Estimates for ideal, clean interfaces

NiSi (210) covered by Zr (0001); ML-r2SCAN+rVV10 (remark: this method has passed no lab check, and failed one on pairs that react); work of separation: 3.83 J/m²
La2Zr2O7 (110) [Fd-3m]/LaAlO3 (11-20) [R-3c]; ML-r2SCAN+rVV10; work of separation: 1.15 J/m²